Surrogate-model predictions for known or invented materials

Crystal	Space group	System	Theory	Result
Pd	Fm-3m	(111) surface	ML-RPBE	RPBE adsorption energy of H -0.4 eV
Ta₆Co₅	C2/m	(401) face	an ML model of the study of adsorption in HSE06 (starting from r2SCAN's structures)	O adsorption energy (HSE06) -2.6 eV
Ti3Ga3Ir10	P-1	(111) surface	ML-RPBE	RPBE adsorption energy of CO -2.0 eV
TaC₂	P6/mmm	(101̄1) face	an ML model of the study of adsorption in HSE06 (starting from r2SCAN's structures)	H adsorption energy (HSE06) -0.3 eV
Zr₄TaGe₃	I4/mcm	(001) face	ML-r2SCAN meta-GGA	energy of oxygen adsorption with the regularized-restored SCAN (r²SCAN) functional -3.3 eV
AgPt₅	Cm	(201̄) face	an ML model of the study of adsorption in HSE06+D4 (starting from r2SCAN+rVV10's structures)	ΔE_O* (HSE06+D4) 1.4 eV
ThMgNi₄	F4̄3m	(110) face	ML-r2SCAN meta-GGA	energy of hydrogen adsorption with the regularized-restored SCAN (r²SCAN) functional -0.9 eV
KTa₁₄Si₁₄N₃₅	P6̄	(0001) face	ML-RPBE	RPBE adsorption energy of H 0.1 eV